Ge (110)–Ni3Al interface; ML-r²SCAN with HSE06 band edges (remark: this method failed a lab check); electron barrier 0.52 eV
trigonal Hf2N2S (01-11)/orthorhombic Ba2In2O5 (100) interface; ML-r²SCAN+rVV10 with HSE06 band edges; valence offset (film less substrate) 0.49 eV
Ga2Bi2Pt3Rh9 (space group P4/mmm); ML-DFT (r2SCAN); shear modulus 77 GPa
amorphous B85Si15 oxynitride with 28% N; ML-r²SCAN+rVV10 (remark: a learned potential made the glass); Young's modulus 59 GPa
a-HfSiO4 with a ReRh overlayer; ML-DFT (r2SCAN) (remark: a learned potential made the glass; this method failed a lab check); effective work function 4.72 eV
V2Ni6Pt (space group C2/m), (20-1) surface; ML-DFT (r2SCAN); work function 4.72 eV
O12H8Hg2I4La6 (space group P-1); ML-r²SCAN+rVV10; hole mass 2.09 m_e
Ti36Co28Fe26Zr10 metallic glass; ML-DFT (r2SCAN) (remark: a learned potential made the glass); formation energy -0.08 eV/atom